# Machine-learning estimates for possibly hypothetical materials (not calculations)

When Ir(111) on BaO-ended BaSnO3(001) (cubic perovskite structure) is calculated with ML-r2SCAN+rVV10 with HSE06 band edges, the ΦBn is 0.3 eV.
We ran ML-r2SCAN+rVV10 with HSE06 band edges on Ir(111) on Si3N4(10−10) (β-silicon nitride structure) and found that its ΦBn is 4.0 eV.